{"formula": "PbHf0.5Ti0.5O3/LaLuO3 heterostructure, (001) orientation, at the in-plane lattice constant of PrScO3", "xc": "an ML model of a dielectric-dependent hybrid with spin–orbit coupling", "remark": "this method failed a lab check", "electron barrier from PbHf0.5Ti0.5O3 into LaLuO3 [eV]": 3.03}
{"formula": "β-Al0.5In0.25Ga1.25O3/β-In0.5Ga1.5O3 heterostructure, (010) orientation, at the in-plane lattice constant of β-Al0.25In0.25Ga1.5O3", "xc": "an ML model of a dielectric-dependent hybrid with spin–orbit coupling", "remark": "this method failed a lab check", "electron barrier from β-Al0.5In0.25Ga1.25O3 into β-In0.5Ga1.5O3 [eV]": -0.67}
{"formula": "K0.5Ag0.5NbO3/La0.5Bi0.5ScO3 heterostructure, (001) orientation, at the in-plane lattice constant of SrTiO3", "xc": "an ML model of a dielectric-dependent hybrid with spin–orbit coupling", "remark": "this method failed a lab check", "electron barrier from K0.5Ag0.5NbO3 into La0.5Bi0.5ScO3 [eV]": 1.65}
{"formula": "PbTiO3/KNbO3 heterostructure, (001) orientation, at the in-plane lattice constant of LaScO3", "xc": "an ML model of a dielectric-dependent hybrid with spin–orbit coupling", "remark": "this method failed a lab check", "electron barrier from PbTiO3 into KNbO3 [eV]": -0.37}